Formula	Space group	Case	Functional	Remark	Result
Ru6BiSb4	P-6m2	-	ML-r²SCAN	-	volume scaling exponent of the magnetic moment 5.8
GaPtSi	Cmcm	-	ML-r²SCAN	-	Pugh ratio (K/G) 3.9
non-crystalline Zn0.58Ga0.21Mg0.13Nb0.08O1.225	-	-	ML-r2SCAN+rVV10	a learned potential made the glass	mean cationic coordination number ⟨CN⟩ 4.4
Mn7Tl7CuSe9S5	Im-3	-	ML-r2SCAN+rVV10	-	F_vib(298 K) -55 meV/atom
CS3ClOF22	P1	-	ML-r2SCAN+rVV10	-	characteristic Debye temperature Θ 196 K
Hf2CaSrBa	Cmmm	-	ML-r²SCAN	-	elastic modulus c33 44 GPa
CuPtC4N4	Cmcm	-	ML-r2SCAN+rVV10	-	F_vib(1000 K) -194 meV/atom
Cu3WV	P-1	-	ML-r²SCAN	-	ωp,min 2.7 eV
IrWNbAg	F-43m	-	ML-r²SCAN	-	solar energy absorption of an opaque layer 41 %
C14H16Br2	P21/c	-	ML-r2SCAN+rVV10	-	elastic modulus c11 16 GPa
Ga4GeSbAs2	Pmm2	-	ML-r²SCAN	-	electronic density of states at the Fermi level N(EF) 0.22 per eV per atom
Zr2S3	C2/m	-	ML-r²SCAN	-	spectral position of the reflectivity minimum 499 nm
SnMg3F2	Cmcm	-	ML-r²SCAN	-	IIR of the strongest band 594 km/mol
Al2Ni9W	P-1	-	ML-r²SCAN	-	saturation magnetic polarisation Js 0.05 T
HgSr8P5	Pccm	-	ML-r2SCAN+rVV10	-	elastic modulus c11 71 GPa
ZnRuCoSi	F-43m	-	ML-r²SCAN	-	lightness (L*) 78
Mn2O2As	P-6m2	-	ML-r²SCAN	-	optical absorption per unit volume of a small spherical particle in water between 400 and 700 nm 26 μm²/μm³
SnCuY2	P3m1	-	ML-r²SCAN	-	reflectivity at 450 nm 39 %
Zr3MnO	Cmcm	-	ML-r²SCAN	-	interband ε2 at 2 eV 22
amorphous Te74Mg26 oxynitride with 49% N	-	-	ML-r2SCAN+rVV10	a learned potential made the glass	mean cationic coordination number ⟨CN⟩ 4.3
CuHfAs2	P4/nmm	-	ML-r²SCAN	-	interband ε2 at 5 eV 11
Zn2Ti3Sc2SrO12	Pnma	300 K	ML-r²SCAN	-	median vg (heat carriers) 3.5 km s⁻¹
BP	P42/n	Cr(B)	ML-r2SCAN+rVV10, against HSE06's band edges	-	depth of the defect's deepest level from the nearer band edge 0.7 eV
non-crystalline La0.77Y0.14Al0.09O1.5	-	-	ML-r2SCAN+rVV10	a learned potential made the glass	mean cationic coordination number ⟨CN⟩ 6.2